Estimates, from a fitted model

ML-estimated total thermal conductivity [W/(m K)]:
Cu3RbO2 (P-3m1, no. 164) is 1.51
Nb4GeTe4 is 1.21
CuGa2Ba3S2O13 is 2.14
Nb4TiMg2La2O17 is 1.54
GePbS2 is 0.84
Al0.52In0.48As is 8.0
BiCdCs is 0.99
Ba2Nb2O7 is 1.30
Mg5LiBa2Sb5 is 2.25
PbHf10TbSe4S16 is 1.85
Sc0.001Mg0.999WO4 is 4.45
ZnHfO3 is 4.88
Sc0.56Er1.44Si2O7 is 3.80
Al2BaGeS6 is 1.01
ordered Mg0.5Zn0.5Si0.5Ge0.5P2 is 12.3
SrSiP2 is 5.6